Surrogate-model predictions

ML-estimated r2SCAN+rVV10 run on rhombohedral MoS2(0001)/mullite-type Bi2Al4O9(100) junction finished: work per unit area to separate the interface into two free surfaces = 0.2 J/m²
ML-estimated r2SCAN+rVV10 run on B2 HoHg(111)/hexagonal Dy(10-10) junction finished: work per unit area to separate the interface into two free surfaces = 2.3 J/m²
ML-estimated r2SCAN+rVV10 run on hexagonal Be(10-10)/tetragonal TaRu(101) junction finished: work per unit area to separate the interface into two free surfaces = 4.8 J/m²